{"compound": "triclinic ZrPd3O8", "space_group": "P-1, No. 2", "method": "ML-r²SCAN, quasi-harmonic to first order", "average linear CTE at 300 K (r2SCAN) [10⁻⁶/K]": 5}
{"compound": "monoclinic BiMoO4", "space_group": "C2/c, No. 15", "method": "ML-r²SCAN, quasi-harmonic to first order", "average linear CTE at 300 K (r2SCAN) [10⁻⁶/K]": 11}
{"compound": "trigonal GaTiSbO6", "space_group": "P-31m, No. 162", "method": "ML-r²SCAN, quasi-harmonic to first order", "average linear CTE at 300 K (r2SCAN) [10⁻⁶/K]": 7}
{"compound": "orthorhombic Sr2Ga3", "space_group": "Immm, No. 71", "method": "ML-r2SCAN meta-GGA", "orientation-averaged linear expansion coefficient α(300 K) [10⁻⁶/K]": 17}
{"compound": "hexagonal Mg2Mo3O8", "space_group": "P6_3mc, No. 186", "method": "ML-r²SCAN+U", "orientation-averaged linear expansion coefficient α(300 K) [10⁻⁶/K]": 5}
{"compound": "monoclinic Pd5Te3", "space_group": "P2, No. 3", "method": "ML-r2SCAN meta-GGA", "orientation-averaged linear expansion coefficient α(300 K) [10⁻⁶/K]": 14}
{"compound": "orthorhombic ordered Ta1.5Nb5.5C12", "space_group": "Immm, No. 71", "method": "ML-r2SCAN meta-GGA", "orientation-averaged linear expansion coefficient α(300 K) [10⁻⁶/K]": 6}
{"compound": "cubic Sc3AlC", "space_group": "Pm-3m, No. 221", "method": "ML-r²SCAN, quasi-harmonic to first order", "average linear CTE at 300 K (r2SCAN) [10⁻⁶/K]": 7}
{"compound": "cubic Fe3Ga5O12", "space_group": "Ia-3d, No. 230", "method": "ML-r²SCAN, quasi-harmonic to first order", "average linear CTE at 300 K (r2SCAN) [10⁻⁶/K]": 9}
{"compound": "tetragonal ScPaAl2RuC4", "space_group": "I4/mmm, No. 139", "method": "ML-r²SCAN, quasi-harmonic to first order", "average linear CTE at 300 K (r2SCAN) [10⁻⁶/K]": 6}
{"compound": "orthorhombic CrAsO4", "space_group": "Imma, No. 74", "method": "ML-r²SCAN+U", "orientation-averaged linear expansion coefficient α(300 K) [10⁻⁶/K]": 5}
{"compound": "cubic Cu2Ag6Zn3Rh2", "space_group": "P-43m, No. 215", "method": "ML-r²SCAN, quasi-harmonic to first order", "average linear CTE at 300 K (r2SCAN) [10⁻⁶/K]": 17}
{"compound": "NdScB4Os4Pd", "space_group": "Imm2", "method": "ML-r2SCAN meta-GGA", "orientation-averaged linear expansion coefficient α(300 K) [10⁻⁶/K]": 6}
{"compound": "monoclinic ordered Sc0.25Al0.75N", "space_group": "Cm, No. 8", "method": "ML-r²SCAN, quasi-harmonic to first order", "average linear CTE at 300 K (r2SCAN) [10⁻⁶/K]": 3}
{"compound": "cubic Cs2LaSb3O10", "space_group": "P23, No. 195", "method": "ML-r²SCAN, quasi-harmonic to first order", "average linear CTE at 300 K (r2SCAN) [10⁻⁶/K]": 7}
{"compound": "TcIn2AsTe2", "space_group": "Pmc21", "method": "ML-r²SCAN+rVV10", "orientation-averaged linear expansion coefficient α(300 K) [10⁻⁶/K]": 11}